Estimated by a model fitted to DFT

1. 2H-WS$_2$ (P6$_3$/mmc), Zn$_{W}$–P$_{W}$ pair: ML-predicted HSE06 E$_{bind}$ ((P$_{W}$–Zn$_{W}$)$^{2-}$ from P$_{W}^{-}$ + Zn$_{W}^{-}$, > 0 is attractive) -0.02 eV
2. MgO (Fm-3m), B on Mg's site next to C on O's site: ML-estimated HSE06 E$_{bind}$ (neutral defects, > 0 is attractive) 4.82 eV
3. molybdenite (MoS$_2$) (P6$_3$/mmc), Zn$_{Mo}$–Na$_{Mo}$ pair: ML-HSE06 E$_{bind}$ ((Na$_{Mo}$–Zn$_{Mo}$)$^{-}$ from Na$_{Mo}^{-}$ + Zn$_{Mo}^{0}$, > 0 is attractive) 1.46 eV
4. zinc-blende CdTe (F-43m), Hf on Cd's site next to Sn on Cd's site: surrogate HSE06 E$_{bind}$ ((Hf$_{Cd}$–Sn$_{Cd}$)$^{2+}$ from Hf$_{Cd}^{2+}$ + Sn$_{Cd}^{0}$, > 0 is attractive) 0.26 eV
5. rutile GeO$_2$, Cl$_{i}$–F$_{O}$ pair: ML-estimated HSE06 E$_{bind}$ (n-type limit, E$_F$ = E$_c$, > 0 is attractive) 1.25 eV
6. monoclinic HfO2 (P21/c), Nb on Hf's site next to P on O's site: ML-estimated HSE06 E$_{bind}$ (n-type limit, E$_F$ = E$_c$, > 0 is attractive) 0.24 eV
7. h-BN, Mg$_{B}$–In$_{B}$ pair: ML-predicted HSE06 E$_{bind}$ (neutral defects, > 0 is attractive) 0.88 eV
8. GaN, Li$_{i}$–Mo$_{Ga}$ pair: ML-estimated HSE06 E$_{bind}$ ((Mo$_{Ga}$–Li$_{i}$)$^{3+}$ from Mo$_{Ga}^{2+}$ + Li$_{i}^{+}$, > 0 is attractive) -0.83 eV
9. low quartz (SiO$_2$), Zr$_{Si}$–Ga$_{O}$ pair: surrogate HSE06 E$_{bind}$ (neutral defects, > 0 is attractive) 0.75 eV
10. AlN, Be$_{i}$–Hf$_{Al}$ pair: estimated HSE06 E$_{bind}$ ((Hf$_{Al}$–Be$_{i}$)$^{3+}$ from Hf$_{Al}^{+}$ + Be$_{i}^{2+}$, > 0 is attractive) -1.05 eV
11. 4H-SiC, W$_{Si}$–B$_{Si}$ pair: ML-estimated HSE06 E$_{bind}$ ((B$_{Si}$–W$_{Si}$)$^{0}$ from B$_{Si}^{-}$ + W$_{Si}^{+}$, > 0 is attractive) 0.65 eV
12. cubic CeO$_2$, Cu$_{i}$–Zn$_{Ce}$ pair: ML-predicted HSE06 E$_{bind}$ ((Zn$_{Ce}$–Cu$_{i}$)$^{+}$ from Zn$_{Ce}^{-}$ + Cu$_{i}^{2+}$, > 0 is attractive) 1.71 eV